These notes report only estimates from a machine-learned model of what the named methods would give, not calculations or measurements. Some random noise has been added.

In the case of a complex of a single Na interstitial and the Be_Ge substitutional defect at nearest-neighbour separation in SiGe (F-43m), the pairing energy (isolated neutral defects minus neutral pair, positive if bound) from estimated HSE06 is 1.8 eV.
The estimated r2SCAN functional places the interface segregation energy (lowest-energy interface site minus semiconductor bulk site) for the S_Si substitutional defect at the junction of Cd and Si(001) (remark: an idealized interface) at -2.78 eV.
Estimated HSE06 | a single SnN2V defect in Si | total binding energy (energy released on assembling the neutral cluster from isolated neutral defects) | 5.74 eV
For Pd(001) on HfO2(111) (baddeleyite structure) with Si at a dose of 5.1e14 cm^-2 where the two meet (remark: not checked against measurements), the relaxed separation energy per unit area expected from estimated r2SCAN is 0.4 J/m².
The value we adopt for the estimated r2SCAN segregation energy of a substitutional Te atom at the junction of Cu (fcc) and Si(111) (remark: an idealized interface) is about -1.30 eV.
If estimated r2SCAN is used for W at an interstitial site at the interface between Zr and Si(111) (remark: an idealized interface), the resulting segregation energy per atom (most stable interface position minus a position inside the semiconductor) is about -3.9 eV.
Our estimated HSE06 estimate of the binding energy (neutral pair relative to its separate neutral parts, positive if bound) for a complex of Sr substituting for Mo and the V_S defect at nearest-neighbour separation in bulk 2H-MoS2 is 3.1 eV.
Within estimated HSE06, the pair stabilization energy (energy saved by combining two neutral defects into a neutral complex) for zinc-blende ZnS with P substituting for S sitting right next to the Pt_i defect comes to 3.0 eV.
In the estimated HSE06 description of the first-neighbour pair formed by a single Ga atom replacing Si and Au at a site normally held by Si in Si, the pair dissociation energy (energy needed to split the neutral pair into isolated neutral defects) is 0.4 eV.
Evaluating the relaxed work of adhesion for a film of Ag(111) on YF3(001) (β-YF3 structure) with Cl at 8.0 atoms per nm² at the interface (remark: this method failed a lab check: a work of adhesion's change between two substrates) with estimated r2SCAN+rVV10 gives 0.6 J/m2.
With the estimated HSE06 functional, the complex binding energy (sum of the two neutral formation energies minus that of the neutral pair) for an interstitial Ag atom immediately neighbouring As substituting for Ga in β-Ga2O3 works out to 0.2 eV.
Going by estimated r2SCAN, the segregation energy (dopant energy at the best interface site minus that inside the semiconductor) for one Na atom in an interstitial position located at the Ge(001)/Sc5Si3 boundary (remark: an idealized interface) should be -1.71 eV.
With exchange and correlation described by estimated r2SCAN, the segregation energy per dopant atom for Zn on the Si sublattice at the SiGe(001) face beneath a layer of ErSi (remark: an idealized interface) is -1.3 eV.
Estimated r2SCAN best-site segregation energy (interface minus semiconductor interior) for Bi on a host lattice site at the interface of Si(001) with an overlayer of Er (remark: an idealized interface): -2.98 eV.
